# Estimates from a network trained on simulations for real and hypothetical materials (not calculations)

| Formula | Space group | Functional | Gravimetric heat capacity at constant volume (298 K) [J g⁻¹ K⁻¹] |
|---|---|---|---|
| GeP₂S₆ | No. 43 | ML-r2SCAN | 0.578 |